Values estimated by a neural network (not calculations)

compound; space group; case; functional; remark; result
melt-quenched amorphous B₀.₅₆Si₀.₄₄O₁.₄₇₄N₀.₁₆₄; -; -; ML-DFT (r2SCAN); a learned potential made the glass; static dielectric constant ε0 3.79
amorphous Hf0.8B0.2O1.9 on 4H-SiC; -; -; ML-r2SCAN with hybrid band edges; "a learned potential made the glass; this method failed a lab check"; electron barrier height 1.12 eV
melt-quenched amorphous Si₀.₅₈Ti₀.₄₂O₁.₃₅₇N₀.₄₂₉; -; -; ML-DFT (r2SCAN); a learned potential made the glass; formation energy per atom (ΔEf) -2.43 eV/atom
OsS₂; Pa3̄; (311) facet; ML-r2SCAN+rVV10; -; valence band maximum below the vacuum level 5.13 eV
Ir(001)–valentinite-structured Sb₂O₃(100) interface; -; -; ML-r2SCAN+rVV10; this method failed a lab check; reversible work per unit area to separate the interface into two free surfaces 1.22 J/m^2
ThBeSbP; P4/nmm; -; ML-r2SCAN+rVV10; -; formation energy from the elements -0.85 eV/atom
RuFeScSi₂; Pc; (110) facet; an ML model of the study of adsorption in HSE06+D4 (starting from r2SCAN's structures); -; chlorine adsorption energy E_ads at the HSE06-D4 level -2.33 eV
Pt(001)–orthorhombic perovskite-structured YAlO₃(001) interface; -; -; ML-r2SCAN+rVV10; this method failed a lab check; reversible work per unit area to separate the interface into two free surfaces 1.66 J/m^2
amorphous Sn20Ge27S31Si22; -; -; ML-r2SCAN+rVV10; a learned potential made the glass; volumetric mass density 4.01 g/cm3
V₂ScPmGeO₁₀; I4̄m2; -; ML-hybrid DFT (HSE06); 4f levels left out; estimated band gap 4.32 eV
LiNO₃; Pna2₁; (110) facet, from the bulk band edges; ML-DFT (r2SCAN); -; valence band maximum below the vacuum level 7.71 eV
CdZnCaO₃; Pc; -; ML-DFT (r2SCAN); -; valence-band hole effective mass 2.78 m_e
B1 MgO(100)/tetragonal CuInSe₂(110) heterostructure; -; -; ML-r2SCAN+rVV10 with HSE06 band edges; -; Ev(MgO) - Ev(CuInSe₂) -1.66 eV
h-BN monolayer contacted by VS₂; -; -; ML-r2SCAN+rVV10 with HSE06 band edges; this method failed a lab check; n-type Schottky barrier 3.99 eV
NiAs₂ deposited on 6H-SiC(0001̄); -; -; ML-DFT (r2SCAN); -; interfacial energy γ 1.70 J/m^2
Ir₃LiNa₂O₆; P6₃/mmc; -; ML-r2SCAN+U; -; bulk modulus B 132 GPa
NaSi2N3; Cmc21; -; ML-DFT (r2SCAN); -; εs 8.4
CsAgSn2; Fd-3m; -; ML-r2SCAN+D4; -; shear modulus of elasticity 15.0 GPa
MgSe₂O₇; P1̄; selenium–magnesium anti-site defect pair, charge: 0; ML-DFT (r2SCAN); -; close anti-site pair energy 3.81 eV
interface of In₀.₃₁₂₅Ga₀.₆₈₇₅Sb with AlAs₀.₂₅Sb₀.₇₅ on a (001) GaSb substrate; -; -; ML-HSE06 with spin–orbit coupling; this method failed a lab check; Ec(AlAs₀.₂₅Sb₀.₇₅) - Ec(In₀.₃₁₂₅Ga₀.₆₈₇₅Sb) 0.40 eV
melt-quenched amorphous 53.5SiO₂·16.3Al₂O₃·30.2SrO; -; -; an ML model of a learned potential; -; volumetric mass density 3.04 g/cm3
interface of GaAs with Al₀.₇₅Ga₀.₂₅As₀.₃₇₅P₀.₆₂₅ on a (001) GaAs substrate; -; -; ML-HSE06 with spin–orbit coupling; this method failed a lab check; Ec(Al₀.₇₅Ga₀.₂₅As₀.₃₇₅P₀.₆₂₅) - Ec(GaAs) -0.07 eV
Ag₄Hf₅Sc; Amm2; (010) facet; ML-DFT (r2SCAN); -; surface energy 1.57 J/m^2
LaPd₅ deposited on InAlP₂(110); -; -; ML-DFT (r2SCAN); -; interfacial energy γ -0.27 J/m^2